Approximate values from a learned model for materials that may not exist (not calculations).

When amorphous Si94Y6 oxynitride with 14% N is calculated with ML-r²SCAN (remark: a learned potential made the glass), the formation energy is -2.64 eV/atom.
We ran ML-r²SCAN+rVV10 on amorphous Si78Y22 oxide (remark: a learned potential made the glass) and found that its density is 2.93 g/cm³.
We ran ML-r²SCAN+rVV10 with HSE06 band edges on tetragonal CuGaTe$_2$ (110) grown on trirutile ZnSb$_2$O$_6$ (100) and found that its valence offset (film less substrate) is 2.96 eV.
We ran ML-r²SCAN+rVV10 on a single As ↔ Cs site swap in CsAs$_2$S$_3$ (No. 44) (charge: 0) and found that its energy to exchange two nearby atoms is 2.07 eV.
When BL NiPS$_3$ is calculated with ML-r²SCAN+rVV10 (remark: this method failed a lab check), the work of separation is 0.276 J/m².
We ran ML-r²SCAN on NiIr$_4$In$_5$ (No. 123) and found that its predicted band gap is 0.00 eV.
We ran ML-r²SCAN+rVV10 on Li (110) on top of orthorhombic perovskite-structured CaTiO$_3$ (100) (remark: this method failed a lab check) and found that its work of separation is 1.55 J/m².
When Ni$_2$ZnO$_4$ (No. 143) is calculated with ML-r²SCAN+U, the formation energy is -1.13 eV per atom.
We ran ML-r²SCAN with HSE06 band edges on a S interstitial ($\mathrm{S_{i}}$) in Rb$_5$Y$_2$Sc$_3$S$_{10}$ (No. 58) (at the chemical potential limit most favorable to the defect) (remark: further charges may be stable) and found that its formation energy with Fermi level in mid gap is 0.81 eV.
When the (2 1 0) face of BaAgSb (No. 62) (from the bulk band edges) is calculated with ML-HSE06, the ionization energy is 3.38 eV.
We ran ML-r²SCAN on Ba$_4$TiP$_4$ (No. 205) and found that its electronic permittivity by r2SCAN is 7.74.
When C$_6$H$_5$N$_3$O$_4$ (No. 2) is calculated with ML-r²SCAN+rVV10, the hole mass is 7.0 m_e.
When Sc$_4$Cu$_2$Ni$_3$AgW$_2$ (No. 160) is calculated with ML-r²SCAN, the shear modulus is 54 GPa.
When Nb$_3$Co$_8$Zn (No. 160) is calculated with ML-r²SCAN, the formation energy is -0.05 eV per atom.
We ran ML-r²SCAN on the (111) surface of YH2 (Fm-3m) and found that its surface energy is 0.85 J/m².
When a-Te$_{0.85}$Ba$_{0.15}$O$_{1.85}$ is calculated with ML-r²SCAN+rVV10 (remark: a learned potential made the glass), the density is 5.51 g/cm³.
When Cd in Ti at 500 K is calculated with ML-r²SCAN, the free energy of segregation to grain boundaries is -0.26 eV.
We ran ML-r²SCAN on SiGe (001) with a Ti$_2$Cu$_3$ overlayer and found that its interface energy is -0.33 J/m².
When InAlAs$_2$ (110) with a Pd$_3$Pb overlayer is calculated with ML-r²SCAN, the interface energy is 0.25 J/m².
We ran ML-r²SCAN+rVV10 with HSE06 band edges on cubic KZnF$_3$ (100) grown on hexagonal MoS$_2$ (0001) and found that its valence offset (film less substrate) is -2.07 eV.
When I41/amd CaCrO4(110) on R3m MoS2(0001) is calculated with ML-r²SCAN+rVV10 (remark: this method failed a lab check), the work of separation is 0.26 J/m².
When SrPb2O3 (R3) is calculated with ML-r²SCAN+rVV10, the formation energy is -1.83 eV per atom.
We ran ML-r²SCAN+rVV10 on ordered Cs$_{2.25}$Rb$_{0.75}$In$_{0.25}$Ga$_{0.75}$Sb$_2$ (No. 4) and found that its formation energy is -0.60 eV per atom.
We ran ML-r²SCAN on Na$_2$ZnHfTe$_4$ (No. 121) and found that its shear modulus is 6.2 GPa.
We ran ML-r²SCAN+rVV10 with HSE06 band edges on monolayer Bi2Se3 on Pt3Sn(111) (remark: this method failed a lab check) and found that its electron barrier is -0.54 eV.
We ran ML-r²SCAN+rVV10 on Ag₂Bi₂US₆ (110) (C2/m) and found that its ionization energy is 5.02 eV.
We ran ML-r²SCAN on the interface between AgIr and amorphous HfO$_2$ (remark: a learned potential made the glass) and found that its unrelaxed work of separation is 0.73 J/m².
When Na$_{10}$O$_3$I$_4$ (No. 146) is calculated with ML-HSE06, the predicted band gap is 3.34 eV.
We ran ML-r²SCAN+rVV10 on the (1 1 0) face of ordered CuSbTe$_{0.5}$S$_{1.5}$ (No. 5) and found that its surface energy is 0.38 J/m².
We ran ML-PBEsol on Ti14Nb3CSeN15 (P321) and found that its predicted band gap is 0.00 eV.
We ran ML-r²SCAN+U on AgCu$_3$MnTeO$_6$ (No. 5) and found that its bulk modulus is 111 GPa.
When Cu with N in solid solution (700 K) is calculated with ML-r²SCAN, the free energy of segregation to grain boundaries is -0.59 eV.